Surrogate-model predictions

1. c-Si, P_Si-Li_i pair: surrogate HSE06 fixed-charge binding energy (q = 0) -0.01 eV
2. Hf0.5Zr0.5O2 in hafnia's polar orthorhombic form, with Hf and Zr in alternate (001) planes, Ag on Zr's site next to Mg on Zr's site: ML-predicted HSE06 (remark: shallow levels aren't counted) -1/-2 thermodynamic level (from VBM) 1.46 eV
3. ZnS [F-43m], vacancy-mediated Ge_Zn (V_Zn partner) [0], zinc-blende: ML-estimated HSE06 long-range migration barrier 1.86 eV
4. C [Fd-3m], complex of interstitial beryllium and interstitial hydrogen: ML-predicted HSE06 (remark: shallow levels aren't counted) location of ε(+1/0) above the valence band edge 2.42 eV